According to ML-r²SCAN+rVV10, amorphous Mo57B43 oxide (remark: a learned potential made the glass) has an E_form of -2.34 eV/atom.
At the ML-r²SCAN+rVV10 level, InSbTe [P21/m] (remark: without LO-TO splitting) shows a highest-frequency Γ mode without LO–TO splitting of 186 1/cm.
At the ML-r²SCAN with HSE06 band edges level, a TaMoN contact on AlGaN2(0001) (remark: this method failed a lab check) shows an electron barrier height of 1.39 eV.
At the ML-DFT-HSE06 level, calcium metaborate [Pbcn] shows an ε_inf of 2.63.
According to ML-DFT-HSE06, InBa4AsI2 [P1] has a predicted band gap of 0.42 eV.
According to ML-r²SCAN with hybrid band edges, a Ta0.9Be0.1O2.35 gate dielectric on 4H-SiC (remark: a learned potential made the glass; this method failed a lab check) has a conduction band discontinuity ΔE_c (positive if higher in Ta0.9Be0.1O2.35) of 0.35 eV.
According to ML-DFT-HSE06, zirconium(IV) nitride (10-1) [C2/m] (from the bulk band edges) has a VBM depth below vacuum of 4.99 eV.
At the ML-DFT-r2SCAN level, ZnTa16Ge4C8P8 [P63/mmc] shows a predicted band gap of 0.00 eV.